{"compound": "NbPd14Pt", "space_group": "#123", "method": "ML-r2SCAN", "enthalpy of formation [eV atom⁻¹]": -0.15}
{"compound": "CsYMnSe3", "space_group": "Cmcm", "system": "(011) surface", "method": "ML-r2SCAN", "IP [eV]": 4.40}
{"compound": "F8K2Zn3", "space_group": "#12", "system": "neutral V_F, F-rich limit", "method": "ML-r2SCAN", "ΔEf [eV]": 5.39}
{"compound": "Rb5I3Br2", "space_group": "C2/m", "method": "ML-r2SCAN+rVV10", "effective mass of a hole (m*h) [m_0]": 3.7}
{"compound": "C14H13N3OS", "space_group": "#2", "method": "ML-r2SCAN+rVV10", "me* [m_0]": 6.1}
{"compound": "GeH6Na2S6", "space_group": "#148", "method": "ML-r2SCAN+rVV10", "elastic shear modulus [GPa]": 8.2}
{"compound": "ZnTe/MgS0.0625Se0.375Te0.5625 interface, pseudomorphic on CdSe0.75Te0.25(001)", "method": "ML-HSE06+SOC", "remark": "this method failed a lab check", "CBM of MgS0.0625Se0.375Te0.5625 relative to ZnTe [eV]": 0.03}
{"compound": "amorphous 57Al2O3–27Ta2O5–16La2O3 (mol%)", "method": "ML-r2SCAN with HSE06's shift", "remark": "a learned potential made the glass; this method failed a lab check", "predicted optical band gap (Tauc) [eV]": 5.17}
{"compound": "amorphous Si0.53Al0.43P0.04O0.739N0.71", "method": "ML-r2SCAN+rVV10", "remark": "a learned potential made the glass", "formation energy E_f [eV atom⁻¹]": -2.05}
{"compound": "Ca8Mn15Sb16Y", "space_group": "#8", "method": "ML-r2SCAN+rVV10", "compression modulus [GPa]": 48.6}
{"compound": "Hf2PaVSi2O12", "space_group": "P312", "system": "interstitial O, in the growth that favours it most", "method": "ML-r2SCAN+rVV10 with HSE06 band edges", "remark": "further charges may be stable", "defect formation energy E^f for a mid-gap Fermi level [eV]": 2.28}
{"compound": "Cr in Cu at 900 K", "method": "ML-r2SCAN", "Gibbs energy of GB segregation [eV]": -0.30}
{"compound": "BiLiSe2", "space_group": "#227", "system": "Fe_Li", "method": "ML-r2SCAN+rVV10 with HSE06 band edges", "remark": "further charges may be stable", "donor level (+/0) above Ev [eV]": 1.41}
{"compound": "Tl(0001)/HfN(001) stack", "method": "ML-r2SCAN+rVV10", "remark": "this method failed a lab check", "interfacial work of separation [J m⁻²]": 1.33}
{"compound": "SrCaBr4", "space_group": "C2/m", "method": "ML-r2SCAN+rVV10", "me* [m_0]": 0.61}
{"compound": "amorphous Si86C11Cl3 (mass density 2.336 g cm⁻³)", "method": "ML-r2SCAN", "remark": "a learned potential made the glass", "static dielectric constant ε0": 17.2}
{"compound": "GePtY", "space_group": "#44", "system": "(031) surface plane", "method": "ML-RPBE", "E_ads(O) from RPBE [eV]": -1.34}
{"compound": "Au5FePt2Te4", "space_group": "#187", "method": "ML-r2SCAN", "predicted bandgap energy [eV]": 0.00}
{"compound": "Ti(0001) on K-ended KMgF3(001) (cubic perovskite structure)", "method": "ML-r2SCAN+rVV10 with HSE06 band edges", "n-type Schottky barrier [eV]": 2.60}
{"compound": "Al2IrRe5Ti5", "space_group": "#194", "method": "ML-r2SCAN", "predicted bandgap energy [eV]": 0.00}
{"compound": "Sc2Ga4O9", "space_group": "P-3c1", "method": "an ML model of an optimally tuned hybrid with spin-orbit coupling", "predicted bandgap energy [eV]": 6.11}
{"compound": "amorphous Ge48S48Te4", "method": "ML-r2SCAN with HSE06's shift", "remark": "a learned potential made the glass; this method failed a lab check", "predicted optical band gap (Tauc) [eV]": 0.98}
{"compound": "Fe6SnZn", "space_group": "#141", "system": "(110) surface plane", "method": "ML-r2SCAN", "Ead of Cl using r²SCAN [eV]": -1.65}
{"compound": "N2SrTi", "space_group": "#129", "system": "S_N", "method": "ML-HSE06", "remark": "further charges may be stable", "donor level (+/0) above Ev [eV]": 1.97}
{"compound": "Mn2Pt3Zn", "space_group": "P4/mmm", "method": "ML-r2SCAN", "compression modulus [GPa]": 183}
{"compound": "amorphous Hf0.68Lu0.32O1.038N0.535", "method": "ML-r2SCAN+rVV10", "remark": "a learned potential made the glass", "formation energy E_f [eV atom⁻¹]": -3.04}
{"compound": "AgCu4Rh2Zn6", "space_group": "#99", "method": "ML-r2SCAN", "compression modulus [GPa]": 144}
{"compound": "InxAl1−xSb (x = 0.3125)/AlAs1−xSbx (x = 0.75) interface, pseudomorphic on GaSb(001)", "method": "ML-HSE06+SOC", "remark": "this method failed a lab check", "VBM of In0.3125Al0.6875Sb relative to AlAs0.25Sb0.75 [eV]": 0.34}
{"compound": "ZrW2O8 (zirconium tungstate)", "space_group": "#15", "system": "Zr_i", "method": "ML-DD-RSH-CAM", "remark": "further charges may be stable", "donor level (+/0) above Ev [eV]": 5.19}
{"compound": "PdRu/HfO2", "method": "ML-r2SCAN", "remark": "a learned potential made the glass", "unrelaxed work of adhesion [J m⁻²]": 1.35}
{"compound": "Mg4TaTiGe12", "space_group": "Cmmm", "method": "ML-r2SCAN", "elastic shear modulus [GPa]": 41.5}
{"compound": "UNiGe", "space_group": "Pnma", "method": "ML-r2SCAN", "resistivity ρ at 300 K [μΩ·cm]": 151}